## amorphous (SiO2)0.857(Al2O3)0.103(Ta2O5)0.04
ML-r2SCAN results
remark: a learned potential made the glass
predicted E_gap (incl. tail states): 4.20 eV

## amorphous Ga25Al8Ge28Te39 (at.%)
ML-HSE06 results
remark: a learned potential made the glass
predicted electronic band gap ignoring tail states: 1.66 eV

## amorphous Ge19Si6Se75
ML-r2SCAN+D3 results
remark: a learned potential made the glass
predicted electronic band gap ignoring tail states: 1.82 eV

## amorphous Ga14Ge18Sb14Se54 (at.%)
ML-HSE06 results
remark: a learned potential made the glass
predicted electronic band gap ignoring tail states: 1.96 eV